Surrogate-model predictions for possibly hypothetical materials

Bi2 F7 Tl1 [P-1, no. 2] by ML-r2SCAN+rVV10 -> G 22.5 GPa
Cu14 I9 Lu1 S7 [Pnma, no. 62] by ML-r2SCAN meta-GGA -> G 14.8 GPa
Ba3 Np1 O9 U2 [C2/m, no. 12] by ML-r2SCAN+U -> G 52 GPa
Hf3CoRh2 [P4/mmm] by ML-r2SCAN meta-GGA -> G 55 GPa
B10 C10 Ga3 Mo13 [P4mm, no. 99] by ML-r2SCAN meta-GGA -> G 196 GPa
Mg3 Mo7 O24 [P-1, no. 2] by ML-r2SCAN+U -> G 22.6 GPa
As1 B2 Mn11 Rh2 [Cmcm, no. 63] by ML-r2SCAN meta-GGA -> G 72 GPa
Be1 I4 Sr1 [Pnna, no. 52] by ML-r2SCAN+rVV10 -> G 8.9 GPa
SbRh2Si2 [I4/mmm] by ML-r2SCAN meta-GGA -> G 54 GPa
Al1 Au5 Zn2 [Pbam, no. 55] by ML-r2SCAN meta-GGA -> G 24.0 GPa
Al1 B4 Sn3 [P4/mmm, no. 123] by ML-r2SCAN meta-GGA -> G 40.8 GPa
CaIn2Sb2 [P63/mmc] by ML-r2SCAN+rVV10 -> G 25.5 GPa
Gd1 K1 Te2 [R-3m, no. 166] by ML-r2SCAN+rVV10 -> G 19.8 GPa
Sc1 Th1 Y6 [P4/mmm, no. 123] by ML-r2SCAN meta-GGA -> G 24.1 GPa
Cs3 Ni1 O3 [P2<sub>1</sub>/c, no. 14] by ML-r2SCAN+U -> G 10.2 GPa
Cu1 Te3 Y4 [Cmmm, no. 65] by ML-r2SCAN+rVV10 -> G 31.1 GPa